# Output of a DFT surrogate (not first-principles results)

With ML-r2SCAN+SOC, we obtain for C3I5BrCu2O4S (No. 15) a conduction spin splitting of 0.0 meV.
With ML-r2SCAN+SOC, we obtain for SrSi4O9 (Ama2) a conduction spin splitting of 0.0 meV.
With ML-r2SCAN+SOC, we obtain for Fr2KTiTe4 (No. 121) a conduction spin splitting of 0.2 meV.
With ML-r2SCAN+SOC, we obtain for Na2PbCdCl6 (No. 146) a conduction spin splitting of 43.0 meV.
Calculations on Bi2OTe2 (No. 166) with ML-r2SCAN+SOC yield a conduction spin splitting of 0.0 meV.
With ML-r2SCAN+SOC, we obtain for (NO)F·3HF (Cc) a conduction spin splitting of 0.0 meV.
With ML-r2SCAN+SOC, we obtain for Na2CuICl2 (No. 36) a conduction spin splitting of 0.0 meV.
With ML-r2SCAN+SOC, we obtain for Sr6GdRh(GaO3)6 (No. 148) a conduction spin splitting of 0.0 meV.